Surrogate-model predictions

With surrogate r2SCAN+rVV10, we obtain for TiB2(0001) on BiOF(001) (remark: this method failed a lab check: work of separation) an ideal work of separation of 2.64 J m-2. Calculations on P41212 Ti5Si4(101) on P63/mmc TiSe(10-10) with surrogate r2SCAN+rVV10 yield an ideal work of separation of 2.21 J m-2. Calculations on Ba2ZnN2(101) on Cu2S(102) with surrogate r2SCAN+rVV10 yield an ideal work of separation of 1.37 J m-2. With surrogate r2SCAN+rVV10, we obtain for ThTe(110) on InSb(110) (remark: this method failed a lab check: work of separation) an ideal work of separation of 1.08 J m-2. With surrogate r2SCAN+rVV10, we obtain for Ni3Sn4(100) on Al(100) an ideal work of separation of 2.79 J m-2. With surrogate r2SCAN+rVV10, we obtain for Ca4P2O(001) on CaSc2O4(001) an ideal work of separation of 0.97 J m-2. With surrogate r2SCAN+rVV10, we obtain for CuAlSe2(101) on SrBi2O4(100) an ideal work of separation of 0.51 J m-2. Calculations on CoGa(110) on Re(10-11) with surrogate r2SCAN+rVV10 yield an ideal work of separation of 4.62 J m-2. With surrogate r2SCAN+rVV10, we obtain for a W(110) coating on B-terminated aluminium diboride-type ScB2(0001) (remark: this method has passed no lab check, and failed one on pairs that react) an ideal work of separation of 6.47 J m-2. Calculations on hexagonal CdS(0001)A on rhombohedral MoS2(0001) with surrogate r2SCAN+rVV10 yield an ideal work of separation of 0.3 J m-2. Calculations on a Sr(001) coating on anti-CdI2-type Nb2C(01−11) with surrogate r2SCAN+rVV10 (remark: this method has passed no lab check, and failed one on pairs that react) yield an ideal work of separation of 1.64 J m-2. Calculations on Hf(10-10) on SrS2(001) with surrogate r2SCAN+rVV10 (remark: this method failed a lab check: work of separation) yield an ideal work of separation of 3.31 J m-2. With surrogate r2SCAN+rVV10, we obtain for PtTe2(0001) on NiS(11-20) an ideal work of separation of 0.53 J m-2. With surrogate r2SCAN+rVV10, we obtain for TaB2(10-12) on cubic TaN(100) an ideal work of separation of 4.37 J m-2. With surrogate r2SCAN+rVV10, we obtain for Fd-3m ZrMo2(111) on F-43m ScAuSn(100) (remark: this method failed a lab check: work of separation) an ideal work of separation of 3.54 J m-2. Calculations on Pmmn Cu3Ge(100) on I4/mcm V5Si3(101) with surrogate r2SCAN+rVV10 yield an ideal work of separation of 3.3 J m-2. With surrogate r2SCAN+rVV10, we obtain for TiSe2(0001) on Sc2C(10-10) an ideal work of separation of 1.93 J m-2. With surrogate r2SCAN+rVV10, we obtain for Fd-3m LuRh2(111) on Fd-3m Ti2C(111) an ideal work of separation of 5.6 J m-2. Calculations on NbP(001) on Nb3Sn(100) with surrogate r2SCAN+rVV10 yield an ideal work of separation of 4.32 J m-2.